Estimated by a model fitted to DFT

cubic ZnS (110) with an orthorhombic LaGaO$_{3}$ (100) overlayer by ML-predicted r²SCAN+rVV10 → work of separation 1.3 J/m²